{"formula": "ScCu (102) surface", "sg": "P4/nmm, No. 129", "xc": "ML-r²SCAN", "workfunction [eV]": 3.57}
{"formula": "CaAc2S2", "sg": "I4/mmm", "xc": "ML-r2SCAN+rVV10", "bulk modulus K [GPa]": 46.0}
{"formula": "Na2(NH3)8P3H3", "sg": "P2_1/m, No. 11", "xc": "ML-r2SCAN+rVV10", "hole mass [mₑ]": 4.4}
{"formula": "MgGa3GeP5", "sg": "C2, No. 5", "case": "phosphorus-site vacancy (V_P), in the growth that favours it most", "xc": "ML-r2SCAN+rVV10 with HSE06 band edges", "remark": "further charges may be stable", "defect formation energy E^f for a mid-gap Fermi level [eV]": 2.28}
{"formula": "Ba2CuGa4Si3", "sg": "P-4m2, No. 115", "xc": "ML-r²SCAN", "estimated E_gap [eV]": 0.00}
{"formula": "Cs2ZnSiTe4 (20-3) surface", "sg": "C2, No. 5", "xc": "ML-r2SCAN+rVV10", "surface energy σ [J m⁻²]": 0.23}
{"formula": "Ba5TlZn3As3F10 (013) surface", "sg": "P-1, No. 2", "case": "from the bulk band edges", "xc": "ML-HSE06", "ionization potential (IP) [eV]": 3.70}
{"formula": "MgGeO3", "sg": "Pbca", "case": "Sb on Ge's site", "xc": "ML-HSE06", "remark": "further charges may be stable", "charge-state transition level (0/−1) referenced to the VBM [eV]": 3.83}
{"formula": "CuB2C4", "sg": "Amm2", "xc": "ML-r2SCAN+rVV10", "modulus of rigidity [GPa]": 97}
{"formula": "LuNi", "sg": "Pnma", "xc": "ML-r²SCAN", "bulk modulus K [GPa]": 95}
{"formula": "Na6Sc4Ru2S9O3", "sg": "P2_1/m, No. 11", "xc": "ML-r²SCAN", "estimated E_gap [eV]": 0.39}
{"formula": "ZrIn5CoCu2Rh3", "sg": "Pm, No. 6", "xc": "ML-r²SCAN", "ΔE_f [eV per atom]": -0.33}
{"formula": "SrAg3Zn2", "sg": "P4_2/m, No. 84", "xc": "ML-r²SCAN", "estimated E_gap [eV]": 0.00}
{"formula": "Ti25Se16", "sg": "C2/m, No. 12", "xc": "ML-r²SCAN", "Drude plasma energy ħΩ_p [eV]": 1.32}
{"formula": "CuRu4Se7", "sg": "P-3m1, No. 164", "xc": "ML-r2SCAN+rVV10", "bulk modulus K [GPa]": 97}
{"formula": "Ca3Cd2N (010) surface", "sg": "Cmmm, No. 65", "xc": "ML-r²SCAN", "workfunction [eV]": 3.16}
{"formula": "largely disordered PdY on amorphous SiO2", "xc": "ML-r²SCAN", "remark": "a learned potential made the glass", "work of adhesion W_ad for rigid separation [J m⁻²]": 2.97}
{"formula": "Ca2AgZn7", "sg": "P-4m2, No. 115", "xc": "ML-r²SCAN", "Drude plasma energy ħΩ_p [eV]": 6.39}
{"formula": "germanium ditelluride (GeTe2)", "sg": "I-42d, No. 122", "case": "cobalt atom occupying a germanium lattice site (Co_Ge)", "xc": "ML-r2SCAN with HSE06 band edges", "remark": "further charges may be stable", "charge-state transition level (0/−1) referenced to the VBM [eV]": 0.23}
{"formula": "Mg2V3O8 (100) surface", "sg": "C2/m, No. 12", "xc": "ML-r2SCAN+U", "surface energy σ [J m⁻²]": 0.96}
{"formula": "amorphous La-Ba-Pb-O (cation ratio La:Ba:Pb = 43:30:27)", "xc": "ML-r2SCAN+rVV10", "remark": "a learned potential made the glass", "material density [g cm⁻³]": 6.44}
{"formula": "Pt3Sn(111) on KBr(110) (rock salt structure)", "xc": "ML-r2SCAN+rVV10", "remark": "this method failed a lab check", "interface separation energy [J m⁻²]": 0.48}
{"formula": "Be2Ge2AsP3", "sg": "C2", "case": "interstitial B", "xc": "an ML model of the study of a defect (r2SCAN, against HSE06's band edges)", "remark": "further charges may be stable", "defect formation energy for a midgap Fermi level, minimized over the allowed atomic chemical potentials [eV]": 4.20}
{"formula": "Li3V7Os7Au4", "sg": "P-1, No. 2", "case": "neutral vanadium-site vacancy (v_V), V-rich", "xc": "ML-r²SCAN", "ΔE_f [eV]": 2.52}